Learned estimates of DFT results for materials that may not exist (not calculations).

ML-DFT-r2SCAN gives filled skutterudite Ru4ThP12 a predicted minimum direct band gap of 0.52 eV. ML-r2SCAN+rVV10 predicts that BrCl3 (P-1) has a predicted minimum direct band gap of 2.30 eV. ML-DFT-HSE06 predicts that Zr2CuBa3O8 (C2/m) has a predicted minimum direct band gap of 3.62 eV. ML-r2SCAN+U+rVV10 predicts that W3Mg2O8 (P-1) has a predicted minimum direct band gap of 1.95 eV. ML-DFT-HSE06 predicts that ScAuSe2 (Fdd2) has a predicted minimum direct band gap of 1.74 eV. ML-DFT-HSE06 predicts that GaYNa2I6 (P1) has a predicted minimum direct band gap of 3.56 eV. ML-r2SCAN+rVV10 predicts that Tl9B9H26Br10O10 (Cmcm) has a predicted minimum direct band gap of 3.32 eV. ML-DFT-HSE06 gives B17H22N2O2 (P1) a predicted minimum direct band gap of 5.51 eV. ML-DFT-HSE06 gives SrRa3Po4 (Cmmm) a predicted minimum direct band gap of 2.20 eV. ML-DFT-HSE06 predicts that ZnGe2WO8 (P2) has a predicted minimum direct band gap of 3.97 eV. ML-DFT-r2SCAN predicts that CuY2GeO6 (Ibca) has a predicted minimum direct band gap of 1.32 eV. ML-r2SCAN+U predicts that SnZrNiO6 (P2_12_12_1) has a predicted minimum direct band gap of 1.22 eV. ML-DFT-HSE06 gives PuVSrO6 (P-31c) a predicted minimum direct band gap of 2.64 eV. ML-r2SCAN+U predicts that Fe2AuBr8 (C2/m) has a predicted minimum direct band gap of 0.67 eV. ML-r2SCAN+U gives CoYCa2O5 (P2_1) a predicted minimum direct band gap of 1.86 eV. ML-DFT-r2SCAN predicts that SrSi(PO4)2 (C2/m) has a predicted minimum direct band gap of 6.48 eV.